This document contains no calculations or measurements, only machine-learned estimates of what each named method would give. Some random noise has been added.

When a film of Ru(0001) on fluorite-type SrF2(110) with 0.27 ML of N at the interface (remark: not checked against measurements) is treated with ML-estimated r2SCAN, the relaxed separation energy per unit area is about 0.1 J/m².
Question: For In(101) on cubic perovskite-type SrMoO3(110) with F at a coverage of 1/3 ML where the two meet (remark: not checked against measurements), what is the work of separation (relaxed, with the impurity staying on whichever surface gives the lower energy) in ML-estimated r2SCAN? Answer: about 0.03 J/m².
What does ML-estimated HSE06 give for the pair binding energy (neutral charge states, negative if unbound) of a complex of Hf on the Ge sublattice and the Bi-on-Ge substitution at nearest-neighbour separation in SiGe, ordered as zinc blende (the real alloy is random)? 0.2 eV.
ML-estimated r2SCAN predicts the dopant segregation energy (best interface site relative to the semiconductor interior, negative if the interface is preferred) for an interface between W and SiGe(110) containing C on a host lattice site (remark: an idealized interface) to be -0.9 eV.
ML-estimated r2SCAN predicts the segregation energy (energy change on moving the dopant from inside the semiconductor to its most stable interface site) for the Ru interstitial in the interfacial region of K/Si(111) (remark: an idealized interface) to be -1.04 eV.
The value we adopt for the ML-estimated HSE06 binding energy (separated minus paired, all defects neutral) of B at a site normally held by Si in the first coordination shell of the Pd interstitial in SiGe, ordered as zinc blende (the real alloy is random) is 1.2 eV.
The ML-estimated r2SCAN prediction for the segregation energy per dopant atom of the Bi_Si substitutional defect at the Si(110) face beneath a layer of TaNi2Ga (remark: an idealized interface) is about -0.9 eV.
The ML-estimated r2SCAN+rVV10 value of the film-substrate work of separation (including relaxation, with the impurity remaining on the surface where it is more stable) for the interface between Co(0001) and HfO2(111) (baddeleyite structure) containing 1.4e15 atoms/cm² of F (remark: this method failed a lab check: a work of adhesion's change between two substrates) is 0.70 J/m2.
The predicted segregation energy (minimum dopant energy over interface sites minus its energy within the semiconductor) for the HfSi2/SiGe(001) heterointerface hosting Zn at an interstitial site (remark: an idealized interface), using ML-estimated r2SCAN, is -2.2 eV.
In ML-estimated r2SCAN+rVV10, the work of separation associated with tugarinovite-type WO2(111) covered first with 0.38 ML of B and then with Ag(001) (remark: this method has passed no lab check, and failed one on pairs that react) is 1.5 J/m².
This section concerns the Cu interstitial sitting between the TiAl2 film and the Si(110) surface (remark: an idealized interface), whose segregation energy (best interface site versus semiconductor bulk, negative values favour pile-up) in ML-estimated r2SCAN is about -1.6 eV.
For the relaxed work of separation (cost per unit area of detaching the film, with the impurity on the more favourable face) of Ag(001) in contact with Ta-ended ε-TaN-type TaN(0001) across an interface containing a sheet density of 1.0e15 F atoms per cm² (remark: this method has passed no lab check, and failed one on pairs that react), ML-estimated r2SCAN+rVV10 yields 0.8 J/m².
Our ML-estimated r2SCAN+rVV10 estimate of the relaxed adhesion energy (work per area to split the interface, minimized over which surface keeps the impurity) for delafossite-type PtCoO2(11-20) covered first with 1/4 ML of N and then with Rh(111) (remark: this method has passed no lab check, and failed one on pairs that react) is 2.2 J/m2.
ML-estimated r2SCAN predicts the bulk-to-interface segregation energy for Al substituting for Si at the interface that Si(001) forms with HfN (remark: an idealized interface) to be about -1.3 eV.
For the incremental interstitial binding energy of Sc at an interstitial site bound to a cluster of one Ge substituted next to a vacancy in silicon (remark: all defects neutral), ML-estimated HSE06 yields 3.5 eV.
With exchange and correlation described by ML-estimated r2SCAN, the relaxed work of adhesion for a layer of Re(0001) on a substrate of Pb-ended tetragonal perovskite-type PbTiO3(100) with O at an areal density of 10.7 nm^-2 sandwiched between them (remark: not checked against measurements) is about 0.1 J/m².
Turning to the Ag(111)/anti-rutile-type Ti2N(101) interface after the addition of C impurities at 7.9e14 cm⁻² (remark: not checked against measurements), the ML-estimated r2SCAN work of separation after relaxation amounts to 1.6 J/m².
For reference, the ML-estimated HSE06 pair stabilization energy (energy saved by combining two neutral defects into a neutral complex) for the nearest-neighbour configuration of one O atom in place of a host Si atom and substitutional Fe on the Ge site in SiGe, ordered as zinc blende (the real alloy is random) is 1.99 eV.
